Surrogate-model predictions

Calculations on Zr_Be-Zr_Be in wurtzite BeO with ML-HSE06 hybrid DFT (remark: shallow levels aren't counted) yield a (2+/+) CTL above the VBM of 5.49 eV.
With ML-predicted HSE06 hybrid DFT, we obtain for Ta_Hf-Mn_i in monoclinic HfO2 an association energy for neutral defects (positive if bound) of 0.77 eV.
Calculations on interstitial Cr (Cr_i) diffusion in corundum Al2O3 (q = 0) with ML-estimated r2SCAN meta-GGA yield a migration barrier of 2.92 eV.
Calculations on Ca_Si-P_C in 4H-SiC with ML-estimated HSE06 hybrid DFT yield an association energy for neutral defects (positive if bound) of 2.88 eV.
With ML-HSE06 hybrid DFT, we obtain for Zn on Si's site next to interstitial Na in diamond cubic Si (space group Fd-3m) an association energy for Zn_Si[−] + Na_i[+] -> (Zn_Si–Na_i)[0] (positive if bound) of 0.75 eV.
With ML-HSE06 hybrid DFT, we obtain for La on Hf's site next to Na on Hf's site in HfZrO4 (space group Pc) (an ordered alloy) an association energy for La_Hf[−] + Na_Hf[−] -> (La_Hf–Na_Hf)[2−] (positive if bound) of 0.28 eV.
With ML-predicted r2SCAN meta-GGA, we obtain for interstitial Co (Co_i) diffusion in garnet Y3Al5O12 (q = +1) a migration barrier of 0.64 eV.
Calculations on B_Si-Ga_Si in sinoite (Si2N2O) with ML-HSE06 hybrid DFT (remark: shallow levels aren't counted) yield a (+/0) CTL below the CBM of 6.36 eV.
Calculations on Zn_Zr-F_i in monoclinic ZrO2 (space group P2_1/c, #14) with estimated HSE06 hybrid DFT (remark: shallow levels aren't counted) yield a (+/0) CTL below the CBM of 4.82 eV.
Calculations on In_Ce-Na_Ce in ceria (CeO2) with ML-estimated HSE06 hybrid DFT yield an association energy for In_Ce[−] + Na_Ce[+] -> (In_Ce–Na_Ce)[0] (positive if bound) of 0.91 eV.
With estimated HSE06 hybrid DFT, we obtain for Si_Ge-Zn_Ge in diamond-cubic Ge an association energy for neutral defects (positive if bound) of -0.05 eV.
With ML-predicted HSE06 hybrid DFT, we obtain for Al_Si-Nb_Si in zircon-type HfSiO4 (remark: shallow levels aren't counted) a (0/−) CTL above the VBM of 4.98 eV.
With ML-estimated HSE06 hybrid DFT, we obtain for In_B-N_i in h-BN an association energy for In_B[0] + N_i[2−] -> (In_B–N_i)[2−] (positive if bound) of 1.48 eV.
Calculations on F_As-V_As in cubic GaAs with surrogate HSE06 hybrid DFT yield an association energy for F_As[0] + V_As[+] -> (F_As–V_As)[+] (positive if bound) of 1.25 eV.
With ML-predicted HSE06 hybrid DFT, we obtain for Al on Si's site next to N on Ge's site in zinc-blende SiGe (space group F-43m) (an ordered alloy) an association energy for Fermi level in the middle of the gap (positive if bound) of 1.13 eV.
With ML-HSE06 hybrid DFT, we obtain for I on N's site next to Si on N's site in wurtzite GaN (space group P63mc) (remark: shallow levels aren't counted) a (2+/+) CTL above the VBM of 0.86 eV.
Calculations on Mg on Al's site next to interstitial O in wurtzite AlN (space group P63mc) with surrogate HSE06 hybrid DFT (remark: shallow levels aren't counted) yield a (0/−) CTL above the VBM of 1.26 eV.
Calculations on Li_Si-Li_i in alpha-quartz SiO2 with surrogate HSE06 hybrid DFT yield an association energy for Li_Si[−] + Li_i[+] -> (Li_Si–Li_i)[0] (positive if bound) of 2.42 eV.
Calculations on interstitial Re (Re_i) diffusion in anatase TiO2 (q = +4) with ML-estimated HSE06 hybrid DFT yield a migration barrier of 2.02 eV.
With estimated HSE06 hybrid DFT, we obtain for the C–vacancy pair moving on the O sublattice in rutile GeO2 (q = 0) a migration barrier of 2.83 eV.
Calculations on interstitial Ni (Ni_i) diffusion in zinc-blende GaP (q = +1) with ML-estimated HSE06 hybrid DFT yield a migration barrier of 0.42 eV.
Calculations on Re_Si-H_i in beta-Si3N4 (space group P6_3/m, #176) with estimated HSE06 hybrid DFT yield an association energy for Re_Si[0] + H_i[+] -> (Re_Si–H_i)[+] (positive if bound) of 0.49 eV.
With surrogate HSE06 hybrid DFT, we obtain for B_As-Na_B in c-BAs an association energy for neutral defects (positive if bound) of 2.1 eV.
With ML-r2SCAN meta-GGA, we obtain for the B–vacancy pair moving on the W sublattice in bcc W a migration barrier of 1.85 eV.
With estimated r2SCAN meta-GGA, we obtain for the vanadium–vacancy pair moving on the Cu sublattice in fcc Cu a migration barrier of 0.78 eV.
With ML-predicted HSE06 hybrid DFT, we obtain for Mo_In-V_O in c-In2O3 an association energy for Mo_In[2+] + V_O[2+] -> (Mo_In–V_O)[4+] (positive if bound) of -1.27 eV.
With surrogate HSE06 hybrid DFT, we obtain for Re_W-Re_W in 2H-WSe2 an association energy for Re_W[+] + Re_W[+] -> (Re_W–Re_W)[2+] (positive if bound) of -0.48 eV.